Properties predicted by machine learning for possibly hypothetical materials:

When the Sn_In defect in trigonal Sc4In2O9 (P-3c1, No. 165) (growth conditions most conducive to defect formation) is calculated with ML-r²SCAN with HSE06 band edges (remark: further charges may be stable), the energy of defect formation with the Fermi level at the gap centre is -0.56 eV.
When the Li_Mg defect in magnesium oxide (growth conditions most conducive to defect formation) is calculated with ML-r²SCAN+rVV10 with HSE06 band edges (remark: further charges may be stable), the energy of defect formation with the Fermi level at the gap centre is -0.80 eV.
We ran ML-r²SCAN with HSE06 band edges on the Sr_i defect in monoclinic Sr2SiS4 (P21/c, No. 14) (growth conditions most conducive to defect formation) (remark: further charges may be stable) and found that its energy of defect formation with the Fermi level at the gap centre is 3.37 eV.
We ran an ML model of the study of a defect (r²SCAN, against HSE06's band edges) on the Ru_i defect in tetragonal MgCdSi2P4 (I-4, No. 82) (remark: further charges may be stable) and found that its defect formation energy for a midgap Fermi level, minimized over the allowed atomic chemical potentials is 3.13 eV.
We ran ML-r²SCAN with HSE06 band edges on the S_i defect in triclinic MgFe6V4O20 (P-1, No. 2) (growth conditions most conducive to defect formation) (remark: further charges may be stable) and found that its energy of defect formation with the Fermi level at the gap centre is 2.15 eV.
We ran an ML model of the study of a defect (r²SCAN, against HSE06's band edges, with one trapped carrier's self-interaction removed) on the Tm_Sr defect in tetragonal strontium gallium tantalate (I4/m, No. 87) (remark: further charges may be stable) and found that its defect formation energy for a midgap Fermi level, minimized over the allowed atomic chemical potentials is 0.78 eV.
When the H_i defect in cubic magnesium ditelluride (Pa-3, No. 205) (growth conditions most conducive to defect formation) is calculated with ML-r²SCAN+rVV10 with HSE06 band edges (remark: further charges may be stable), the energy of defect formation with the Fermi level at the gap centre is 1.81 eV.
We ran an ML model of the study of a defect (r²SCAN+rVV10, against HSE06's band edges) on the H_i defect in tetragonal Al4SnSb2Te (I-42m, No. 121) (remark: further charges may be stable) and found that its defect formation energy for a midgap Fermi level, minimized over the allowed atomic chemical potentials is 1.47 eV.